Estimated by a model fitted to DFT

Formula  Case  Theory  Binding energy for neutral defects (isolated defects minus complex) [eV]
β-gallium sesquioxide  molybdenum atom occupying a gallium lattice site adjacent to a beryllium atom occupying a gallium lattice site  estimated HSE06  2.5